ML estimates for real and hypothetical materials.

| Crystal | Theory | Density [g cm⁻³] |
|---|---|---|
| amorphous As58Ta31Ti11 oxide | an ML model of a learned potential | 4.7 |
| melt-quenched amorphous Ge30As27Sb30Se13 | an ML model of a learned potential | 5.3 |
| amorphous Al68As32 oxide | an ML model of a learned potential | 3.3 |
| amorphous Ge32As23Te36Sb9 | an ML model of a learned potential | 5.3 |
| amorphous Sb75Ta25 oxynitride with 12% N | an ML model of a learned potential | 5.6 |
| melt-quenched amorphous Al0.61Si0.25Sr0.14O0.827N0.486 | an ML model of a learned potential | 3.2 |
| melt-quenched amorphous (SiO2)0.817(Y2O3)0.154(Al2O3)0.03 | an ML model of a learned potential | 3.0 |
| amorphous Si71Al15Sc11Ta3 oxide | an ML model of a learned potential | 2.5 |
| melt-quenched amorphous Sc0.61Al0.39O0.879N0.414 | an ML model of a learned potential | 3.6 |
| melt-quenched amorphous Ga15Sb3Te45Se37 | an ML model of a learned potential | 5.2 |
| melt-quenched amorphous Ga4Ge26Se30S40 | an ML model of a learned potential | 3.1 |
| melt-quenched amorphous As33Sb22Se45 | an ML model of a learned potential | 4.8 |
| melt-quenched amorphous (Y2O3)0.678(SiO2)0.261(Sc2O3)0.061 | an ML model of a learned potential | 4.7 |
| melt-quenched amorphous (Y2O3)0.559(Ta2O5)0.243(SiO2)0.198 | an ML model of a learned potential | 5.7 |
| amorphous Si55Sc35Mn10 oxide | an ML model of a learned potential | 2.8 |
| melt-quenched amorphous Ga33Si10Se57 | an ML model of a learned potential | 4.2 |
| amorphous Ge38As20Se42 | an ML model of a learned potential | 4.6 |
| amorphous Sb77Al17Y6 oxide | an ML model of a learned potential | 4.3 |
| melt-quenched amorphous Ge20Si18S62 | an ML model of a learned potential | 2.3 |
| amorphous S82Ti9Al9 oxynitride with 37% N | an ML model of a learned potential | 3.2 |
| melt-quenched amorphous (SiO2)0.63(Al2O3)0.24(La2O3)0.13 | an ML model of a learned potential | 3.3 |
| melt-quenched amorphous Ge15B11Se7S67 | an ML model of a learned potential | 2.3 |
| melt-quenched amorphous Ge25Se41S34 | an ML model of a learned potential | 3.2 |
| melt-quenched amorphous As15Sb19Te56Se10 | an ML model of a learned potential | 5.7 |
| amorphous Ta63Si37 oxide | an ML model of a learned potential | 5.0 |
| amorphous S79Y21 oxynitride with 9% N | an ML model of a learned potential | 3.3 |
| melt-quenched amorphous (Al2O3)0.695(SiO2)0.305 | an ML model of a learned potential | 2.8 |
| melt-quenched amorphous Si7As16Te21Se56 | an ML model of a learned potential | 4.4 |
| melt-quenched amorphous Ga12Ge31Sb5S52 | an ML model of a learned potential | 3.6 |
| melt-quenched amorphous (SiO2)0.802(Y2O3)0.198 | an ML model of a learned potential | 3.2 |
| melt-quenched amorphous Si0.5Ta0.41Sc0.09O1.315N0.563 | an ML model of a learned potential | 5.0 |
| amorphous Se64Y23Mg13 oxide | an ML model of a learned potential | 3.9 |